ML-DFT-r2SCAN predicts that a (2 1 1)-oriented Au1 Fe1 surface in P4/mmm has a vacuum work function of 4.5 eV.